Values estimated by a neural network for materials that may not exist (not simulated directly)

At the ML-r²SCAN+rVV10 level, a-Si0.74Lu0.13Bi0.13Ox (remark: a learned potential made the glass) shows a material density of 3.90 g cm⁻³.

At the ML-r²SCAN+rVV10 level, a-La0.51Ti0.39Ta0.1Ox (remark: a learned potential made the glass) shows a material density of 5.74 g cm⁻³.

According to ML-r²SCAN+rVV10, a-YWOx (Y:W = 94:6) (remark: a learned potential made the glass) has a material density of 5.32 g cm⁻³.

According to ML-r²SCAN+rVV10, a-Hf–Te–Se (30 at.% Hf, 37 at.% Te and 33 at.% Se) (remark: a learned potential made the glass) has a material density of 7.34 g cm⁻³.

According to ML-r²SCAN+rVV10, amorphous Si72Al23Ca5 oxynitride with 77% N (remark: a learned potential made the glass) has a material density of 2.99 g cm⁻³.

At the ML-r²SCAN+rVV10 level, a-Ag–Sn–Sb–Se (22 at.% Ag, 10 at.% Sn, 28 at.% Sb and 40 at.% Se) (remark: a learned potential made the glass) shows a material density of 6.32 g cm⁻³.

According to ML-r²SCAN+rVV10, a-TaHfOx (Ta:Hf = 85:15) (remark: a learned potential made the glass) has a material density of 7.77 g cm⁻³.

According to ML-r²SCAN+rVV10, amorphous Ge85Al15 oxide (remark: a learned potential made the glass) has a material density of 3.58 g cm⁻³.

According to ML-r²SCAN+rVV10, a-Al-Si-O-N (cation ratio Al:Si = 70:30, N/(N+O) = 0.52) (remark: a learned potential made the glass) has a material density of 3.06 g cm⁻³.

According to ML-DFT (r2SCAN), Co–Fe–Ta–W metallic glass (42 at.% Co, 33 at.% Fe, 13 at.% Ta and 12 at.% W) (remark: a learned potential made the glass) has a material density of 11.66 g cm⁻³.

According to ML-r²SCAN+rVV10, a-Si-Al-O-N (cation ratio Si:Al = 55:45, N/(N+O) = 0.59) (remark: a learned potential made the glass) has a material density of 2.99 g cm⁻³.

According to ML-DFT (r2SCAN), Cu–Ir–Pt metallic glass (57 at.% Cu, 35 at.% Ir and 8 at.% Pt) (remark: a learned potential made the glass) has a material density of 14.24 g cm⁻³.

According to ML-r²SCAN+rVV10, a-Te0.6Pb0.4Ox (remark: a learned potential made the glass) has a material density of 6.66 g cm⁻³.

According to ML-DFT (r2SCAN), Zr–Co–Ti–Ta metallic glass (40 at.% Zr, 22 at.% Co, 20 at.% Ti and 18 at.% Ta) (remark: a learned potential made the glass) has a material density of 8.36 g cm⁻³.

At the ML-r²SCAN+rVV10 level, a-Si-La-O-N (cation ratio Si:La = 89:11, N/(N+O) = 0.63) (remark: a learned potential made the glass) shows a material density of 3.37 g cm⁻³.

According to ML-r²SCAN+rVV10, a-Zn-Al-Ba-O-N (cation ratio Zn:Al:Ba = 43:33:24, N/(N+O) = 0.19) (remark: a learned potential made the glass) has a material density of 4.74 g cm⁻³.

At the ML-DFT (r2SCAN) level, Co–Ni–Ge–B metallic glass (43 at.% Co, 18 at.% Ni, 27 at.% Ge and 12 at.% B) (remark: a learned potential made the glass) shows a material density of 8.35 g cm⁻³.

At the ML-r²SCAN+rVV10 level, a-In–Na–Te (27 at.% In, 23 at.% Na and 50 at.% Te) (remark: a learned potential made the glass) shows a material density of 5.14 g cm⁻³.

At the ML-r²SCAN+rVV10 level, amorphous In65Sn29C6 oxide (remark: a learned potential made the glass) shows a material density of 6.64 g cm⁻³.

At the ML-r²SCAN+rVV10 level, amorphous Si63Zr37 oxide (remark: a learned potential made the glass) shows a material density of 3.28 g cm⁻³.

According to ML-r²SCAN+rVV10, a-La0.43Ga0.42Ge0.15Ox (remark: a learned potential made the glass) has a material density of 5.57 g cm⁻³.

At the ML-r²SCAN+rVV10 level, a-Ta0.39Al0.27Si0.17Zr0.17Ox (remark: a learned potential made the glass) shows a material density of 5.43 g cm⁻³.

According to ML-r²SCAN+rVV10, amorphous In67Sn20Ga13 oxide (remark: a learned potential made the glass) has a material density of 6.66 g cm⁻³.

At the ML-r²SCAN+rVV10 level, a-Ge–P–Se–S (20 at.% Ge, 5 at.% P, 45 at.% Se and 30 at.% S) (remark: a learned potential made the glass) shows a material density of 3.43 g cm⁻³.